Values estimated by a neural network for materials that may not exist (not simulated directly).

Crystal & Space group & Case & Functional & Remark & ε(+/0) − E_v [eV] \\
\hline
tetragonal copper zinc germanium selenide (Cu₂ZnGeSe₄) & I-42m & Hᵢ center & ML-r2SCAN with HSE06 band edges & further charges may be stable & 0.8 \\